| Formula | Space group | System | Theory | Remark | Result |
|---|---|---|---|---|---|
| non-crystalline tantalum-boron (52 at.% Ta and 48 at.% B) | - | - | ML-r²SCAN | a learned potential made the glass; the modulus is about 15% above a fully relaxed glass's | Young's modulus 287 GPa |
| Ni₃MnFe₂O₈ | Imma, orthorhombic | neutral oxygen vacancy, oxygen chemical potential at its upper limit | ML-r2SCAN+U | - | formation energy 3.7 eV |
| Sr₂PtInAgAs₃ (101̄0) surface | P3m1, trigonal | - | ML-r²SCAN | - | surface energy 0.8 J/m² |
| H₁₄C₅S₅N₆O₄ | Cmcm, orthorhombic | - | ML-HSE06 | - | estimated band gap 4.2 eV |
| Na4Mn2Si3O10 | C2/c | neutral O vacancy, O-rich | ML-r2SCAN+U | - | formation energy 5.8 eV |
| InPd2O4 | I41/a | (101) surface | ML-r²SCAN | - | surface energy 1.6 J/m² |
| amorphous Hf40La26Al23Ba11 oxide | - | - | ML-r²SCAN | a learned potential made the glass | static dielectric constant 17 |
| PbWTaO₆ | P312, trigonal | - | ML-HSE06 | - | electronic permittivity 5.1 |
| ZrSiTe/single-layer MoSSe (Se side down) junction | - | - | ML-r2SCAN+rVV10 with HSE06 band edges | this method failed a lab check | electron barrier 1.3 eV |
| C4F6CuO6 | P21/c | - | ML-r2SCAN+rVV10 | without LO-TO splitting | highest zone-center phonon 1601 cm⁻¹ |
| I4/mcm Co2B(110) on P63cm GdInO3(11-20) | - | - | ML-r2SCAN+rVV10 | this method failed a lab check | work of separation 2.1 J/m² |
| HgC₁₂F₂₃ | P1̄, triclinic | carbon-on-fluorine antisite defect | ML-r2SCAN with HSE06 band edges | further charges may be stable | transition level above valence band (+1/0) 1.3 eV |
| NiB(111) on top of NdRhO₃(100) | - | - | ML-r2SCAN+rVV10 with HSE06 band edges | this method failed a lab check; 4f levels left out | electron barrier 0.9 eV |
| Ru₃Bi/a-ZrO₂ | - | - | ML-r²SCAN | a learned potential made the glass; this method failed a lab check | effective work function 4.4 eV |
| Ba₂(BO₃)I | P3̄m1, trigonal | vacancy-mediated oxygen self-diffusion, ion charge: -2, path: the easiest | ML-r2SCAN on a learned potential's paths | - | migration barrier 0.7 eV |
| C₆H₆ONBr | P2₁, monoclinic | - | ML-HSE06 | - | estimated band gap 4.3 eV |
| W₃Rh₃Pt₂ (010) surface | Pmmm, orthorhombic | - | ML-r²SCAN | - | work function 4.8 eV |
| ScAl3N4 | Cm | (101) surface, from the bulk band edges | ML-HSE06 | - | ionization energy 5.9 eV |
| ordered MoAs₀.₅P₁.₅ | P4/nmm, tetragonal | - | ML-r²SCAN | without LO-TO splitting | highest zone-center phonon 432 cm⁻¹ |
| monolayer MoSSe (Se side down) on Ir(100) | - | - | ML-r2SCAN+rVV10 with HSE06 band edges | this method failed a lab check | electron barrier 1.0 eV |
| Mg₃Ga₁₀As₁₂ (112̄0) surface | P3m1, trigonal | - | ML-RPBE | - | adsorption energy of N by RPBE 1.1 eV |
| AuSn₄(001) on top of GaP(110), fit 3 | - | - | ML-r2SCAN+rVV10 with HSE06 band edges | this method failed a lab check | electron barrier 1.4 eV |
| Re(101̄0)/bcc W(111) interface, fit 3 | - | - | ML-r2SCAN+rVV10 | this method failed a lab check | work of separation 5.8 J/m² |
| CaSnO₃–SrTi₀.₇₅Hf₀.₂₅O₃ heterointerface, pseudomorphic on Sr₀.₅Ca₀.₅SnO₃(001) | - | - | an ML model of a dielectric-dependent hybrid + SOC | this method failed a lab check | hole barrier from the first layer into the second -0.8 eV |